Crystal	Symmetry	Case	Functional	Formation enthalpy [eV]
Ba4As2Se	I-43m, cubic	neutral V_Se, Se-rich	ML-r2SCAN+rVV10	4.97